According to ML-r²SCAN, Ta<sub>2</sub>Mo<sub>2</sub>C<sub>3</sub> in I4/mmm, No. 139 has an estimated band gap of 0.00 eV.